Crystal; Space group; System; Method; Remark; Result
Sr2Mn7; R-3m; -; ML-r²SCAN; -; largest atomic moment 4.2 μB
VNiRuPt; Pmmm; -; ML-r²SCAN; -; sunlight absorbed by an opaque piece 31.4 %
NaCd2AlTe4; I-42m; (101) surface, from the bulk band edges; ML-r2SCAN+rVV10; -; electron affinity 3.58 eV
Zr3Ni3PdP4; Pm; -; ML-r²SCAN; -; elastic constant (C44) 92.9 GPa
AgZn2AlTe4; I-42m; at 300 K; ML-r2SCAN+rVV10; -; tunnelling percent of conductivity 1.7
MoNi3Ge4; Pm; -; ML-r²SCAN; -; universal anisotropy index 0.72
KSrHg2Sb2; P-3m1; -; ML-r²SCAN; -; longitudinal sound speed 2.89 km/s
Al(111) on Pd-ended PdCoO2(0001) (delafossite structure); -; -; ML-r2SCAN+rVV10; this method failed a lab check; contact angle 0 degrees
V2Ir3Pt; Cmmm; -; ML-r²SCAN; -; interband ε2 (1.25 eV) 50.1
Ag5V12O32; Cm; -; ML-r2SCAN+U; -; log moment slope with log volume 0.16
Ba3Ra9Ir3O26; Fmm2; -; ML-r²SCAN; -; lead of parallel spins over the best other order -2 meV per magnetic atom
InAlAs (31.25% In)/CdSTe (6.25% Te) on a (001) InP substrate; -; -; ML-HSE06 + spin-orbit coupling; -; estimated first layer's gap 1.75 eV